These calculated values have been blurred a little, so none is exact

Q: What does approximate HSE06 give for Y on Hf's site next to interstitial F in monoclinic HfO2 (P21/c) (remark: Y_Hf–F_i(0) can rearrange into a lower defect; the host may rearrange around Y_Hf–F_i(0); the host may rearrange around Y_Hf–F_i(-1); Y_Hf–F_i can rearrange into a lower defect)?
A: The ε(0/-1) above the valence band maximum is 0.55 eV.

Q: What does approximate HSE06 give for a single N atom replacing O in the first coordination shell of the Sr_La substitutional defect in A-La2O3 (remark: N_O(+4) may not be converged)?
A: The binding energy associated with N_O(+4) + Sr_La(-1) → N_O–Sr_La(+3) is 0.94 eV.

Q: What does approximate r2SCAN give for Fe_int, q = 0 in wurtzite AlN (unpaired electrons: 2) (remark: 2 of the search's elastic bands or relaxations gave no result, which could hide a lower path)?
A: The diffusion barrier (within the (0 0 1) plane) is 1.27 eV.

Task: estimate the approximate HSE06 result for a nearest-neighbor pair of a C_i interstitial and substitutional titanium on the silicon sublattice in 4H-SiC.
Answer: fixed-charge binding energy (q = -1) 1.23 eV

Q: What does approximate HSE06 give for a Fe_Ga substitution paired with a H_i interstitial in β-Ga2O3?
A: The +1/0 ionization level above the VBM is 3.55 eV.

Task: estimate the approximate r2SCAN result for vacancy-assisted Y on B sites (with V_B) carrying total charge -3 in BN (zinc-blende).
Answer: kinetic barrier to long-range diffusion (in all three dimensions) 4.41 eV

Q: What does approximate HSE06 give for Te on the Si site next to Te in place of one Si atom in silicon?
A: The E(+2/+1) − E_VBM is 0.73 eV.

Q: What does approximate HSE06 give for S on the Ge sublattice as a nearest neighbour of N at a site normally held by Ge in diamond-cubic Ge (Fd-3m)?
A: The pair binding energy for a Fermi level at the conduction band's bottom is 1.57 eV.

Q: What does approximate HSE06 give for one P atom in place of a host Si atom directly beside the Zr_Si substitutional defect in α-quartz SiO2?
A: The binding energy of the pair in charge state +1 is 0.32 eV.

Q: What does approximate HSE06 give for a complex of a F atom occupying a N site and substitutional S on the N sublattice in wurtzite GaN (P63mc)?
A: The energy released by the reaction F_N(+2) + S_N(+1) → F_N–S_N(+3) is -1.11 eV.

Q: What does approximate HSE06 give for a vacancy on the Al sublattice paired with interstitial H at nearest-neighbour distance in θ-Al2O3?
A: The binding energy (positive if they attract) (v_Al(0) + H_i(+1) → v_Al–H_i(+1)) is 0.77 eV.

Q: What does approximate HSE06 give for the Ca_Zr-Ge_Zr pair in monoclinic ZrO2 (remark: the host may rearrange around Ca_Zr–Ge_Zr(0))?
A: The 0/-2 level, VBM-referenced is 2.07 eV.

Q: What does approximate HSE06 give for a single Ge atom replacing In in the first coordination shell of one F atom in an interstitial position in bixbyite In2O3 (Ia-3) (remark: Ge_In–F_i can rearrange into a lower defect; F_i can rearrange into a lower defect)?
A: The binding energy (positive if they attract) (Ge_In(+1) + F_i(-1) → Ge_In–F_i(0)) is 0.22 eV.

Q: What does approximate HSE06 give for a nearest-neighbor pair of an O atom at an interstitial site and Al in place of one Zn atom in crystalline InGaZnO4, with Ga and Zn ordered in rows?
A: The equilibrium binding energy at the valence band's top is -0.58 eV.

Task: estimate the approximate HSE06 result for a complex of Ti substituting for Hf and a H atom at an interstitial site in Hf0.5Zr0.5O2 in hafnia's polar orthorhombic form, with Hf and Zr in alternate (001) planes.
Answer: equilibrium binding energy at mid-gap -0.14 eV

Task: estimate the approximate r2SCAN result for the Zr_Sn–V_Sn complex, q = -4 in rutile SnO2.
Answer: energy barrier for diffusion (excluding formation) (in all three dimensions) 3.8 eV

Task: estimate the approximate HSE06 result for the first-neighbour pair formed by the P-on-Te substitution and a single P atom replacing Te in cubic ZnTe.
Answer: charge-neutral pair binding energy 0.18 eV